Li4TaPa3O12 in R3 by ML-r²SCAN -> static dielectric constant ε0 25.4
melt-quenched amorphous Ti43Te36Se21 by ML-r2SCAN+rVV10 (remark: a learned potential made the glass) -> E_form -0.68 eV atom⁻¹
Ba7Sc6Mn2As2O22 in P-1 by ML-r2SCAN+U -> effective mass of holes 9.9 m0
AgMg2GaTe4 in I-42m, interstitial H by an ML model of the study of a defect (r2SCAN+rVV10, against HSE06's band edges, with one trapped carrier's self-interaction removed) (remark: further charges may be stable) -> defect formation energy E_f (EF at midgap, most favorable chemical potentials) 1.87 eV
Al0.6875Ga0.3125As0.75P0.25/Al0.375Ga0.625As0.75P0.25, coherently strained to (001)-oriented In0.125Al0.875As by ML-HSE06 + spin-orbit coupling (remark: this method failed a lab check) -> valence-band edge of Al0.6875Ga0.3125As0.75P0.25 above that of Al0.375Ga0.625As0.75P0.25 -0.19 eV
monoclinic BCaLiO3 in P21/c, (010) surface plane, from the bulk band edges by ML-r²SCAN -> VBM depth below vacuum 5.92 eV
rhombohedral La4N3PSe4Sr4 in R3m, (0001) surface plane by ML-r²SCAN -> VBM depth below vacuum 4.70 eV
orthorhombic AuCuPoTe3 in P212121 by ML-r²SCAN -> r2SCAN-calculated ε_inf 23.1
amorphous Si52Y36Ta12 oxide by ML-r²SCAN (remark: a learned potential made the glass) -> E_form -3.23 eV atom⁻¹
cubic As4Pd6Rh18SiSn3 in Fm-3m by ML-r²SCAN -> plasma energy ħω_p 2.88 eV
hexagonal O2SY2 in P63/mmc, (0001) surface plane by ML-r²SCAN -> specific surface energy 1.04 J/m2
GdAl3C3 in P-31m, (0001) surface by ML-r²SCAN -> VBM depth below vacuum 2.23 eV
tetragonal BeMg3S4 in I-42m, S diffusing interstitially, path: the easiest by ML-r2SCAN on a learned potential's paths -> activation energy for migration 0.48 eV
melt-quenched amorphous 63Ta2O5–31.9SiO2–5Y2O3 (mol%) by ML-HSE06 (remark: a learned potential made the glass) -> estimated band gap (tail states included) 4.74 eV
orthorhombic CoLiO4Pb in Imma, (103) surface plane by ML-r2SCAN+U -> VBM depth below vacuum 5.71 eV
MnZn3In2Se5S2 in P21, N on S's site by ML-HSE06 (remark: further charges may be stable) -> (0/-1) defect level above the top of the valence band 0.38 eV
monoclinic O9P4 in P21/m by ML-r²SCAN -> incompressibility 25.5 GPa
monoclinic AlAsIn2S3 in Cm, (010) surface plane by ML-r2SCAN+rVV10 -> VBM depth below vacuum 5.91 eV
ThOI2 in P63/mmc, (0001) surface by ML-r2SCAN+rVV10 -> VBM depth below vacuum 6.31 eV
AlGa3N4(010) [wurtzite (11-20)]/tin dioxide (101), fit 2 by ML-r2SCAN+rVV10 with HSE06 band edges -> valence-band edge of AlGa3N4 above that of SnO2 1.09 eV
orthorhombic Fe5Ge6Th3 in Amm2, (104) surface plane by ML-r²SCAN -> specific surface energy 1.28 J/m2
orthorhombic CuF6Sr2 in Pba2 by ML-DD-RSH-CAM -> estimated VBM–CBM gap 8.18 eV
trigonal Al7Cu3Ga15W2Zn7 in P-3m1 by ML-r²SCAN -> ΔHf -0.01 eV atom⁻¹
monoclinic I4O3W2 in C2/m by ML-r²SCAN -> ΔHf -1.13 eV atom⁻¹